Output of a DFT surrogate for materials that may not exist (not simulated directly).

With ML-r²SCAN+rVV10, we obtain for amorphous Zn–Sn–Al–Si–O (21 at.% Zn, 10.7 at.% Sn, 5.4 at.% Al, 4.1 at.% Si and 58.8 at.% O) (remark: a learned potential made the glass) an energy of formation from the elements of -2.01 eV/atom.

Calculations on a HfRh contact on ZnO(000$\bar{1}$) with ML-r²SCAN with HSE06 band edges (remark: this method failed a lab check) yield an n-type Schottky barrier height of -0.02 eV.